Approximate values from a learned model for materials that may not exist (not simulated directly)

| formula | space group | functional | result |
|---|---|---|---|
| RuS2 | Pnnm | ML-DFT-r2SCAN | estimated volumetric deformation potential of the energy gap -0.52 eV |
| P3221 SiO2(10-10) on R-3 Ba2BiSbO6(01-12) | - | ML-r²SCAN+rVV10 | dipole potential step across the interface 3.40 eV |
| monoclinic Hg₂Ge₂Sb₃P | C2, #5 | ML-r²SCAN+rVV10 | total density of states (TDOS) at EF 0.0137 per eV per atom |
| orthorhombic Ti₃SnBiRh₃ | Amm2, #38 | ML-DFT-r2SCAN | average interband ε₂ between 800 and 2500 nm 32.3 |